Estimated by a model fitted to DFT

At the surrogate hybrid DFT (HSE06) level, a complex of substitutional C on the Al site and an interstitial N atom in α-Al$_{2}$O$_{3}$ (remark: shallow levels aren't counted) shows a transition level above valence band (0/-2) of 5.2 eV. According to estimated hybrid DFT (HSE06), a complex of substitutional Ca on the Ga site and substitutional W on the Ga site in β-Ga$_{2}$O$_{3}$ [C2/m, monoclinic] (remark: shallow levels aren't counted) has a transition level above valence band (+2/+1) of 2.21 eV. At the ML-hybrid DFT (HSE06) level, a complex of substitutional Al on the Si site and substitutional F on the C site in 4H-SiC [P6$_{3}$mc, hexagonal] shows a binding energy (positive if they attract) (Al_Si(-1) + F_C(+3) → Al_Si–F_C(+2)) of 2.29 eV. According to ML-predicted hybrid DFT (HSE06), a complex of substitutional S on the O site and an interstitial Co atom in m-HfO$_{2}$ has a binding energy (positive if they attract) (between neutral defects) of 0.44 eV. At the ML-estimated hybrid DFT (HSE06) level, a complex of substitutional As on the Ge site and substitutional Ti on the Ge site in tetragonal GeO$_{2}$ shows a binding energy (positive if they attract) (As_Ge(+1) + Ti_Ge(0) → As_Ge–Ti_Ge(+1)) of 0.08 eV. At the surrogate hybrid DFT (HSE06) level, Ag on Si's site next to S on O's site in α-quartz SiO2 [P3221] shows a binding energy (positive if they attract) (Ag_Si(-3) + S_O(0) → Ag_Si–S_O(-3)) of 1.09 eV. According to estimated DFT (r2SCAN), Bi$_{\mathrm{i}}$ migration in AlN [P6$_{3}$mc, hexagonal] (wurtzite, charge state +3) has a migration barrier of 1.69 eV. According to ML-DFT (r2SCAN), Mn$_{\mathrm{i}}$ migration in ZrO$_{2}$ [P4$_{2}$/nmc, tetragonal] (tetragonal, charge state +2) has a migration barrier of 2.03 eV.